Estimated by a model fitted to DFT

ScRh₃(110) on LaRu₂(100)
functional: ML-estimated r²SCAN+rVV10
W_sep: 4.01 J m-2

Co₂B(101) on ScAlN₂(110) [wurtzite (10-10)]
functional: ML-estimated r²SCAN+rVV10
remark: this method failed a lab check: work of separation
W_sep: 2.32 J m-2

Pt(100) on YbSi₂(112̄0)
functional: ML-estimated r²SCAN+rVV10
W_sep: 4.25 J m-2

Be(0001) on CoSi₂(111)
functional: ML-estimated r²SCAN+rVV10
W_sep: 2.79 J m-2

ThTe(110) on Na₂Se(110)
functional: ML-estimated r²SCAN+rVV10
remark: this method failed a lab check: work of separation
W_sep: 0.74 J m-2

tetragonal BaTiO₃(210) on SnO₂(100)
functional: ML-estimated r²SCAN+rVV10
W_sep: 1.05 J m-2

tetragonal MoO₂(100) on V₃S(101)
functional: ML-estimated r²SCAN+rVV10
W_sep: 3.16 J m-2

P4/mmm PdHg(110) on Pmn21 WTe2(001)
functional: ML-estimated r²SCAN+rVV10
W_sep: 0.68 J m-2

Mo(110) on Bi₄Te₃(101̄4)
functional: ML-estimated r²SCAN+rVV10
remark: this method failed a lab check: work of separation
W_sep: 2.56 J m-2

KMgF₃(110) on BaSiF₆(112̄0)
functional: ML-estimated r²SCAN+rVV10
W_sep: 0.46 J m-2

FeNi₃(111) on In(101)
functional: ML-estimated r²SCAN+rVV10
W_sep: 2.52 J m-2

YAg(100) on Ta₂GaC(0001)
functional: ML-estimated r²SCAN+rVV10
W_sep: 3.46 J m-2

tetragonal MoO₂(001) on SrNiF₆(101̄0)
functional: ML-estimated r²SCAN+rVV10
remark: this method failed a lab check: work of separation
W_sep: 2.22 J m-2

Im-3m Nb(100) on Fd-3m LuIr2(100)
functional: ML-estimated r²SCAN+rVV10
W_sep: 5.17 J m-2

Pt(111) on LaGaO3(010) (orthorhombic perovskite structure)
functional: ML-estimated r²SCAN+rVV10
remark: this method failed a lab check: a work of adhesion's change between two substrates
W_sep: 2.03 J m-2

YbHg(111) on MoB(001)
functional: ML-estimated r²SCAN+rVV10
W_sep: 2.36 J m-2

Cmcm TiSi2(021) on F-43m SiGe(110)
functional: ML-estimated r²SCAN+rVV10
remark: this method failed a lab check: work of separation
W_sep: 2.02 J m-2

Fm-3m Rh(111) on Pnma SrGd2O4(100)
functional: ML-estimated r²SCAN+rVV10
remark: this method failed a lab check: work of separation
W_sep: 0.98 J m-2

TiH₂(101) on SrO(100)
functional: ML-estimated r²SCAN+rVV10
remark: this method failed a lab check: work of separation
W_sep: 0.73 J m-2

Rb₂Te(110) on CaCrO₄(101)
functional: ML-estimated r²SCAN+rVV10
W_sep: 0.56 J m-2

P6/mmm TaB2(10-12) on P-3m1 Sb2Te(0001)
functional: ML-estimated r²SCAN+rVV10
W_sep: 1.54 J m-2

interface between La(001) and Ta₂C(011̄1)
functional: ML-estimated r²SCAN+rVV10
remark: this method has passed no lab check, and failed one on pairs that react
W_sep: 2.55 J m-2

Pm-3m HoTl(111) on F-43m HfPdSn(100)
functional: ML-estimated r²SCAN+rVV10
remark: this method failed a lab check: work of separation
W_sep: 2.4 J m-2

ZrTe₂(0001) on Ba₂BiSbO₆(101̄1)
functional: ML-estimated r²SCAN+rVV10
remark: this method failed a lab check: work of separation
W_sep: 0.34 J m-2

AlP(110) on LiO(112̄0)
functional: ML-estimated r²SCAN+rVV10
W_sep: 1.57 J m-2

PrMg(100) on Os(101̄1)
functional: ML-estimated r²SCAN+rVV10
W_sep: 3.94 J m-2

Cmcm NiB(110) on Fd-3m TiW(100) [bcc (100)]
functional: ML-estimated r²SCAN+rVV10
W_sep: 4.75 J m-2

P21/m ZrTe3(001) on Fd-3m Ge(111)
functional: ML-estimated r²SCAN+rVV10
remark: this method failed a lab check: work of separation
W_sep: 0.67 J m-2

IrSi(011) on Ge₂ON₂(110)
functional: ML-estimated r²SCAN+rVV10
remark: this method failed a lab check: work of separation
W_sep: 2.46 J m-2

YPt₃(111) on LaOF(001)
functional: ML-estimated r²SCAN+rVV10
remark: this method failed a lab check: work of separation
W_sep: 1.12 J m-2

Pmmn Cu3Al(021) on Pnma SrCaSn(001)
functional: ML-estimated r²SCAN+rVV10
remark: this method failed a lab check: work of separation
W_sep: 1.73 J m-2

RuAl(110) on SrMg₂N₂(101̄1)
functional: ML-estimated r²SCAN+rVV10
remark: this method failed a lab check: work of separation
W_sep: 1.36 J m-2